Machine-learning estimates (not calculations):

ML-DFT (r2SCAN) run on Fe2Co3N5 (P-3m1), Co and N on each other's sites, charge: 0 finished: energy to exchange two nearby atoms = 4.2 eV
ML-DFT (r2SCAN) run on Sc4InPd5 (P4/mmm), In and Sc on each other's sites, charge: 0 finished: energy to exchange two nearby atoms = 0.6 eV
ML-DFT (r2SCAN) run on Hf2ZnInAu (P4/mmm), Zn and In on each other's sites, charge: 0 finished: energy to exchange two nearby atoms = 0.3 eV
ML-r2SCAN+rVV10 run on rhombohedral AgS2Sc (R3m, #160), Sc–Ag exchange defect, charge: 0 finished: energy to exchange two nearby atoms = 2.2 eV
ML-r2SCAN+rVV10 run on orthorhombic RbSTl (Pnma, #62), Tl–Rb exchange defect, charge: 0 finished: energy to exchange two nearby atoms = 0.7 eV
ML-r2SCAN+rVV10 run on monoclinic Cu2H8N6OSi14 (C2/c, #15), N–O exchange defect, charge: 0 finished: energy to exchange two nearby atoms = 0.0 eV
ML-r2SCAN+rVV10 run on tetragonal As4GeIn2Zn (I-42m, #121), In–Ge exchange defect, charge: 0 finished: energy to exchange two nearby atoms = 0.2 eV
ML-DFT (r2SCAN) run on CaDyTe2 (P4/mmm), Ca and Te on each other's sites, charge: 0 finished: energy to exchange two nearby atoms = 6.3 eV